Machine-learning estimates, not calculations

{"formula": "alpha-alumina", "case": "pair made of a substitutional hafnium impurity at the aluminum site and a substitutional calcium impurity at the aluminum site", "xc": "estimated HSE06", "remark": "shallow levels aren't counted", "double donor level (+2/+1) below E_c [eV]": 7.8}